# Properties predicted by machine learning for possibly hypothetical materials (not calculations)

ML-r2SCAN run on bromine in copper at 500 K finished: segregation free energy at grain boundaries (ΔF_seg) = -1.15 eV
ML-r2SCAN run on chlorine in cobalt at 600 K finished: segregation free energy at grain boundaries (ΔF_seg) = -1.24 eV
ML-r2SCAN run on Te in Cu at 400 K finished: segregation free energy at grain boundaries (ΔF_seg) = -0.97 eV
ML-r2SCAN run on iodine in silver at 800 K finished: segregation free energy at grain boundaries (ΔF_seg) = -0.60 eV
ML-r2SCAN run on potassium in tantalum at 400 K finished: segregation free energy at grain boundaries (ΔF_seg) = -1.79 eV
ML-r2SCAN run on Zr in Rh at 600 K finished: segregation free energy at grain boundaries (ΔF_seg) = -0.56 eV
ML-r2SCAN run on bismuth in palladium at 900 K finished: segregation free energy at grain boundaries (ΔF_seg) = -0.37 eV
ML-r2SCAN run on cadmium in gold at 800 K finished: segregation free energy at grain boundaries (ΔF_seg) = -0.22 eV
ML-r2SCAN run on N dissolved in Co (hcp) at 450 K finished: segregation free energy at grain boundaries (ΔF_seg) = -0.56 eV
ML-r2SCAN run on potassium in platinum at 550 K finished: segregation free energy at grain boundaries (ΔF_seg) = -1.32 eV
ML-r2SCAN run on sodium in aluminum at 900 K finished: segregation free energy at grain boundaries (ΔF_seg) = -0.76 eV
ML-r2SCAN run on chlorine in tungsten at 700 K finished: segregation free energy at grain boundaries (ΔF_seg) = -2.80 eV